ML estimates for real and hypothetical materials

When amorphous Ba85Ta15 oxide is calculated with ML-r2SCAN+rVV10 (remark: a learned potential made the glass), the formation energy E$_{f}$ is -3.00 eV per atom.
When the YInO$_{3}$/BaTiO$_{3}$ interface (substrate: Ba$_{0.5}$Sr$_{0.5}$Hf$_{0.25}$Sn$_{0.75}$O$_{3}$(001)) is calculated with an ML model of a dielectric-dependent hybrid+SOC (remark: this method failed a lab check), the ΔE$_{c}$ (BaTiO$_{3}$ relative to YInO$_{3}$) is -1.38 eV.
When the NbSe$_{2}$/MoSi$_{2}$N$_{4}$ monolayer junction is calculated with ML-r2SCAN+rVV10 with HSE06 band edges (remark: this method failed a lab check), the barrier height Φ$_{Bn}$ is 1.90 eV.
We ran an ML model of the study of a defect (r2SCAN, against HSE06's band edges) on N on O's site in Ga2O3 (C2/m) (remark: further charges may be stable) and found that its defect formation energy at mid-gap under the most favorable growth conditions is 2.03 eV.
When LaB$_{6}$(111) deposited on MgPSe$_{3}$(0001) is calculated with ML-r2SCAN+rVV10 with HSE06 band edges (remark: this method failed a lab check), the barrier height Φ$_{Bn}$ is 0.54 eV.
When amorphous Si60Al35Ca5 oxide is calculated with ML-r2SCAN (remark: a learned potential made the glass), the ε(0) is 5.31.
When the Re(0001)/cubic perovskite-structured KTaO$_{3}$(110) interface is calculated with ML-r2SCAN+rVV10 with HSE06 band edges, the barrier height Φ$_{Bn}$ is -0.20 eV.
We ran ML-HSE06+SOC on the AlP$_{1-x}$Sb$_{x}$ (x = 0.4375)/Ge interface (substrate: GaAs(001)) (remark: this method failed a lab check) and found that its ΔE$_{v}$ (AlP$_{0.5625}$Sb$_{0.4375}$ relative to Ge) is -0.69 eV.
When the β-(In$_{x}$Ga$_{1-x}$)$_{2}$O$_{3}$ (x = 0.125)/β-(Al$_{x}$Ga$_{1-x}$)$_{2}$O$_{3}$ (x = 0.75) interface (substrate: β-Al$_{0.5}$Ga$_{1.5}$O$_{3}$($\bar{2}$01)) is calculated with an ML model of a dielectric-dependent hybrid+SOC (remark: this method failed a lab check), the ΔE$_{c}$ (β-Al$_{1.5}$Ga$_{0.5}$O$_{3}$ relative to β-In$_{0.25}$Ga$_{1.75}$O$_{3}$) is 1.32 eV.
We ran ML-r2SCAN+rVV10 with HSE06 band edges on the BaTe$_{2}$(100)/Cu$_{2}$O(110) heterointerface and found that its ΔE$_{v}$ (BaTe$_{2}$ relative to Cu$_{2}$O) is 0.84 eV.
We ran ML-r2SCAN on YPtMg2Al2 (P-3m1) and found that its predicted E$_{gap}$ is 0.00 eV.
When CsScMo$_{2}$O$_{8}$ (P$\bar{3}$m1, trigonal) is calculated with ML-r2SCAN, the effective mass (holes) is 3.7 m0.
When amorphous Sn44Zr40Ta12Al4 oxide is calculated with ML-r2SCAN+rVV10 (remark: a learned potential made the glass), the formation energy E$_{f}$ is -2.72 eV per atom.
We ran ML-r2SCAN on paired Pd-on-P and P-on-Pd antisites in BaPdP (Pnma, orthorhombic) (charge: 0) and found that its close anti-site pair energy is 1.43 eV.
When LaGaTe$_{3}$ (Pnn2, orthorhombic) is calculated with ML-HSE06, the predicted E$_{gap}$ is 0.94 eV.
When Y2Mn2O5 (I4/mmm) is calculated with ML-r2SCAN+U, the predicted E$_{gap}$ is 1.15 eV.
We ran ML-r2SCAN+U on a neutral Si vacancy in Na$_{2}$Sr$_{6}$Mn$_{8}$H$_{3}$Si$_{15}$BO$_{45}$ (P1, triclinic) (Si-rich) and found that its formation enthalpy is 2.62 eV.
When a-SiYGeON (21.1 at.% Si, 12.3 at.% Y, 6.4 at.% Ge, 33.7 at.% O and 26.5 at.% N) is calculated with ML-r2SCAN with HSE06's shift (remark: a learned potential made the glass; this method failed a lab check), the predicted optical band gap E$_{g}$ from the Tauc plot is 4.41 eV.
We ran ML-r2SCAN+rVV10 on TeS$_{2}$O$_{8}$ (C2/m, monoclinic) and found that its bulk modulus B is 22.5 GPa.
When a (212) slab of Hf$_{2}$NbBi (P4$_{2}$/mmc, tetragonal) is calculated with ML-LDA, the WF is 3.93 eV.
We ran ML-r2SCAN on amorphous aluminum silicon yttrium oxide (Si/(Al+Si+Y) = 0.29, Y/(Al+Si+Y) = 0.06) (remark: a learned potential made the glass) and found that its predicted band gap including tail states is 4.40 eV.
We ran ML-r2SCAN on crystalline CrCuC2 on amorphous HfO2 (remark: a learned potential made the glass) and found that its work per unit area to separate the interface without relaxation is 1.79 J m-2.
When a (10$\bar{1}$0) slab of CaIn$_{2}$C$_{2}$ (P$\bar{3}$m1, trigonal) is calculated with ML-r2SCAN, the ionisation energy is 3.09 eV.
We ran ML-r2SCAN on NbVFeRh (Pmmm, orthorhombic) and found that its plasma frequency is 4.49 eV.